formula  space group  system  method  remark  result
K2Al2O7H6  Aea2, no. 41  (100) surface plane  ML-DFT (r2SCAN)  -  ionization potential 5.38 eV
NbC(100) contact to 1L ZrS2  -  -  ML-r2SCAN+rVV10 with HSE06 band edges  this method failed a lab check  electron barrier 0.31 eV
a-Al2O3–NbRu interface  -  -  ML-DFT (r2SCAN)  a learned potential made the glass; this method failed a lab check  effective work function 4.08 eV
Ni9FeTa2Se7  R-3m, no. 166  (01-18) surface plane  ML-DFT (r2SCAN)  -  work function 4.68 eV